Values estimated by a neural network for possibly hypothetical materials.

ML-r²SCAN and r²SCAN+rVV10 run on MgCaBa2Se4 [P2/m] finished: static dielectric constant = 16.6
ML-r²SCAN run on Zn3Rh9Ca2 [C222], neutral V(Ca), Ca-rich finished: formation energy = 3.85 eV
ML-r²SCAN run on Hg2NaIO6 [P4/mmm] finished: mean electron effective mass = 0.30 electron masses
ML-r²SCAN+rVV10 run on Ag3Pb2Bi [P63/mmc], (0001) surface finished: work function = 4.11 eV
ML-rev-vdW-DF2 run on SnNb2MoO10 [R3c] finished: formation energy = -2.28 eV per atom
ML-r²SCAN+rVV10 run on Sn2MgCaS4 [Pmma] finished: predicted band gap = 0.66 eV
ML-r²SCAN run on Zr3InGaAg7Sb2Au6 [P2/m] finished: formation energy = -0.28 eV per atom
ML-r²SCAN+U run on IrCoCuO6 [P-1] finished: plasma frequency = 0.97 eV